ML estimates for possibly hypothetical materials.

Ba3Sb2P in P-62m, P on Ba's site | ML-DD-RSH-CAM (remark: further charges may be stable) | charge-state transition level (+/0) referenced to the VBM: 0.56 eV
LaBiCu2O2S2 in No. 99, fluorine-for-oxygen substitution (F_{O}) | ML-HSE06 (remark: further charges may be stable) | charge-state transition level (+/0) referenced to the VBM: 1.32 eV